Predictions of a model fitted to DFT for real and hypothetical materials (not simulated directly):

compound	symmetry	functional	estimated bandgap energy [eV]
KAl3Te4	R-3m	ML-HSE06+D3	1.46
Al2SiTe	I-42d, No. 122	ML-G0W0 with spin-orbit coupling	1.68
CrO3	Amm2, No. 38	ML-hybrid DFT (HSE06)	3.19
Fe4Ac3LaO12	P4/mmm, No. 123	ML-hybrid DFT (HSE06)	3.48
Ge14H18Cl4MoN2	C2/m, No. 12	ML-hybrid DFT (HSE06)	1.36
UMn9Fe3GeAuS15	I-42m	ML-hybrid DFT (HSE06)	1.23
Cr5TlS8	C2/m, No. 12	ML-hybrid DFT (HSE06)	1.80
Cs4Rb4Au7Br	P-43m	ML-hybrid DFT (HSE06)	2.01
NbIF8	Pcca	ML-hybrid DFT (HSE06)	4.85
PbNp7Cd8Te8Se8	P1	ML-HSEsol	0.67
PbAlBS4	I222	ML-HSEsol	2.79
InRbKCsBr6	P4/mmm, No. 123	ML-hybrid DFT (HSE06)	3.41
La2NaPS2	P-3m1, No. 164	ML-hybrid DFT (HSE06)	1.43
InLaGe	P6_3/mmc, No. 194	ML-hybrid DFT (HSE06)	0.00
Ga2Y11Te8N2	P2_1/m, No. 11	ML-hybrid DFT (HSE06)	0.00
U3Tl2Se4O18	P-1, No. 2	ML-hybrid DFT (HSE06)	3.88